Estimated by a model fitted to DFT

According to ML-r2SCAN+rVV10, Cmcm NiB(111) on P63mc CdBr2(0001) (remark: this method failed a lab check: work of separation) has a work of separation of 0.28 J/m². According to ML-r2SCAN+rVV10, R3̄m LiCoO₂(0001)/Pnma Sr₂Ge(010) has a work of separation of 1.1 J/m². According to ML-r2SCAN+rVV10, I-42d AgInSe2(101) on Fm-3m NaF(100) has a work of separation of 0.22 J/m². According to ML-r2SCAN+rVV10, Fd3̄m ScNi₂(100)/Im3̄m Li(100) has a work of separation of 2.18 J/m². At the ML-r2SCAN+rVV10 level, P6₃/mmc Co(0001)/Fm3̄m Cs₂GeF₆(111) (remark: this method failed a lab check: work of separation) shows a work of separation of 0.29 J/m². At the ML-r2SCAN+rVV10 level, Fddd RuGa₂(001)/R3̄m TlErS₂(0001) shows a work of separation of 0.64 J/m². At the ML-r2SCAN+rVV10 level, Pm3̄m HoRh(110)/P4₂/mnm ZnSb₂O₆(101) (remark: this method failed a lab check: work of separation) shows a work of separation of 3.71 J/m². According to ML-r2SCAN+rVV10, R-3m Ba3V2O8(01-12) on Cmce P(010) has a work of separation of 0.31 J/m². According to ML-r2SCAN+rVV10, C2/m Gd₃BiO₃(100)/F4̄3m BeTe(110) has a work of separation of 1.11 J/m². According to ML-r2SCAN+rVV10, P3̄m1 HfS₂(0001)/I4/mmm Cs₂HgO₂(110) has a work of separation of 0.29 J/m². At the ML-r2SCAN+rVV10 level, Pm3̄m Sc₃InN(100)/Fm3̄m Pt(110) shows a work of separation of 4.83 J/m². At the ML-r2SCAN+rVV10 level, Pm3̄m ZrIr₃(111)/Fm3̄m Ba₂MgWO₆(111) (remark: this method failed a lab check: work of separation) shows a work of separation of 1.8 J/m². According to ML-r2SCAN+rVV10, CuZn(110)/TaSi₂(0001) (remark: this method has passed no lab check, and failed one on pairs that react) has a work of separation of 3.13 J/m². At the ML-r2SCAN+rVV10 level, P4/mmm FePt(001)/F4̄3m LiZnP(110) (remark: this method failed a lab check: work of separation) shows a work of separation of 3.04 J/m². According to ML-r2SCAN+rVV10, Fm-3m YSe(100) on P4/mmm PdHg(101) has a work of separation of 1.64 J/m². According to ML-r2SCAN+rVV10, Cmcm NaAlF₄(010)/Pm3̄m K₃OI(100) has a work of separation of 0.7 J/m². At the ML-r2SCAN+rVV10 level, Pt₃Sn(111)/baddeleyite-structured HfO₂(001) (remark: this method failed a lab check: a work of adhesion's change between two substrates) shows a work of separation of 1.11 J/m². At the ML-r2SCAN+rVV10 level, Pnma SrRuO₃(010)/Pm3̄m ThRh₃(100) shows a work of separation of 4.81 J/m². According to ML-r2SCAN+rVV10, I4/mmm VNi₃(001)/I4̄2m NiSi₃P₄(100) (remark: this method failed a lab check: work of separation) has a work of separation of 3.93 J/m². At the ML-r2SCAN+rVV10 level, Pm3̄n Nb₃Pt(100)/Pmn2₁ WTe₂(001) shows a work of separation of 1.59 J/m². According to ML-r2SCAN+rVV10, R3̄m NaLuS₂(0001)/Fm3̄m CaO(100) has a work of separation of 0.63 J/m². At the ML-r2SCAN+rVV10 level, Pnma PtSi(100)/F4̄3m GaSb(100) (remark: this method failed a lab check: work of separation) shows a work of separation of 1.9 J/m². At the ML-r2SCAN+rVV10 level, Im3̄m W(100)/I4₁/amd MoB(001) shows a work of separation of 6.31 J/m². At the ML-r2SCAN+rVV10 level, Fm3̄m Fe₃Al(111)/Im3̄m Fe(110) shows a work of separation of 4.4 J/m². According to ML-r2SCAN+rVV10, Fd3̄m YRh₂(111)/F4̄3m CuCl(110) (remark: this method failed a lab check: work of separation) has a work of separation of 2.08 J/m². At the ML-r2SCAN+rVV10 level, Pm-3m ZrIr3(100) on Pnma BaSi2O5(100) (remark: this method failed a lab check: work of separation) shows a work of separation of 0.65 J/m². According to ML-r2SCAN+rVV10, Fm3̄m Li₂Te(110)/P3̄m1 MgAl₂C₂(101̄1) has a work of separation of 0.46 J/m². According to ML-r2SCAN+rVV10, P6₃/mmc Mg(101̄0)/R3̄m KLaS₂(101̄4) (remark: this method failed a lab check: work of separation) has a work of separation of 0.47 J/m². At the ML-r2SCAN+rVV10 level, P4/nmm CaHCl(001) on P4/nmm CaHBr(001) shows a work of separation of 0.39 J/m². At the ML-r2SCAN+rVV10 level, Fddd BaAu₂P₄(001)/R3̄c InF₃(011̄2) shows a work of separation of 0.92 J/m². At the ML-r2SCAN+rVV10 level, Ti(0001)/NaF(001) (remark: this method failed a lab check: a work of adhesion's change between two substrates) shows a work of separation of 0.62 J/m². According to ML-r2SCAN+rVV10, P6₃/mmc Zr(0001)/Pm3̄m Pd₃Sn(100) has a work of separation of 4.8 J/m².